Learned estimates of DFT results for real and hypothetical materials

With ML-r²SCAN+rVV10, we obtain for Pt(001) on a monoclinic tungsten trioxide-type WO3(−101) substrate (remark: this method failed a lab check) an interfacial work of separation of 0.6 J/m².

Calculations on MgAlSiN3 (P21) with ML-DFT-r2SCAN yield an electron effective mass of 0.4 m₀.

With ML-r²SCAN+rVV10, we obtain for amorphous Si51Al31Mg18 oxide (remark: a learned potential made the glass) an energy of formation ΔEf of -3.0 eV atom⁻¹.

Calculations on a dilute Ga dopant in ω-Hf with ML-DFT-r2SCAN yield an E_sol relative to the pure solute element of -0.6 eV.

Calculations on trigonal Tb4Mg3AuSeO2 (No. 150) with ML-DFT-r2SCAN yield a B0 of 81 GPa.

With an ML model of the study of adsorption in HSE06+D4 (starting from r²SCAN's structures), we obtain for the (010) surface of LiCuZnSiS4 (Pc) a HSE06-D4 adsorption energy of CO of -0.6 eV.

With ML-DFT-r2SCAN, we obtain for the (114) face of tetragonal GeSi3C4 (No. 115) a valence band maximum below the vacuum level of 5.5 eV.

With ML-DFT-r2SCAN, we obtain for Ca2Ir4Si3Ge (P-4m2) a B0 of 162 GPa.

Calculations on the PdSn4/6H-SiC(0001) contact with ML-DFT-r2SCAN yield an interfacial energy γ of 1.5 J/m².

Calculations on tetragonal Cd(NO3)2·4H2O (No. 122) with ML-DFT-HSE06 yield a predicted E_gap of 5.6 eV.

With ML-r²SCAN+rVV10, we obtain for the monolayer Bi2Se3/As(0001) interface a work per unit area to rigidly separate the interface of 0.3 J/m².

With ML-DFT-r2SCAN, we obtain for the (01-1) face of triclinic La5Al3Zr3O18 (No. 2) a surface energy per unit area of 1.3 J/m².

With ML-DFT-r2SCAN, we obtain for monoclinic Cu2CdGe3S8 (No. 3) a formation energy from the elements of -0.4 eV atom⁻¹.

With ML-r²SCAN+rVV10, we obtain for monoclinic C17H13ZnN3O6 (No. 5) a B0 of 20 GPa.

Calculations on the (100) face of tetragonal Co8Al (No. 139) with ML-DFT-r2SCAN yield a work function φ of 4.3 eV.

Calculations on N on S's site in AgCd2AlS4 (I-42m) with ML-DFT-HSE06 (remark: further charges may be stable) yield a (0/−1) thermodynamic transition level above the valence band edge of 0.7 eV.

Calculations on BaIn5As2Pt12Cl2 (Cmcm) with ML-DFT-r2SCAN yield a predicted E_gap of 0.0 eV.

Calculations on rhombohedral BaMg(CO3)2 (No. 148) with ML-DFT-r2SCAN yield an isotopically pure average lattice thermal conductivity at 300 K (r2SCAN, BTE) of 1.7 W/(m·K).

With ML-r²SCAN+U, we obtain for the (111) face of gamma-Ni2SiO4 a valence band maximum below the vacuum level of 4.8 eV.

With ML-r²SCAN+rVV10, we obtain for a-Te17.8La13.5Ge4.3O64.4 (remark: a learned potential made the glass) an E of 50 GPa.

Calculations on the monolayer BiOBr/Ni(111) interface with ML-r²SCAN+rVV10 with HSE06 band edges (remark: this method failed a lab check) yield an electron barrier height of -0.5 eV.

With ML-r²SCAN, quasi-harmonic to first order, we obtain for Sc2Th2N3 (C2/m) a r²SCAN orientation-averaged coefficient of linear thermal expansion at 300 K of 7 10⁻⁶/K.

Calculations on cubic Na3AsS4 (No. 217) with ML-r²SCAN+rVV10 (remark: without LO-TO splitting) yield an ω_max(Γ) of 409 cm^-1.

Calculations on the (010) surface of ScTi5NbN7 (Imm2) with ML-DFT-PBEsol yield a surface energy per unit area of 1.5 J/m².

With ML-DFT-r2SCAN, we obtain for ZrGa2 on 3C-SiC(001) an interfacial energy γ of 2.1 J/m².

Calculations on the (110) face of cubic Rh2AgBi (No. 225) with ML-RPBE yield a H adsorption energy (RPBE) of -0.5 eV.

Calculations on double-layer CoS with ML-r²SCAN+rVV10 (remark: this method failed a lab check) yield a work of adhesion of 0.41 J/m².

Calculations on amorphous Sn56Zn23Si21 oxide with ML-r²SCAN with HSE06's shift (remark: a learned potential made the glass; this method failed a lab check) yield a predicted Eg (Tauc) of 2.7 eV.

Calculations on the (221) surface of Be3GaCu2 (Pn-3m) with ML-DFT-r2SCAN yield a work function φ of 4.6 eV.

With ML-DFT-r2SCAN, we obtain for Re2As3 (P-1) a plasma frequency ωp of 1.3 eV.

Calculations on the (120) face of orthorhombic Al3GaSe4 (No. 58) (from the bulk band edges) with ML-DFT-HSE06 yield a valence band maximum below the vacuum level of 5.7 eV.

With ML-GW (G0W0 from r²SCAN), we obtain for V2Si2O7 (Fd-3m) a predicted E_gap of 2.6 eV.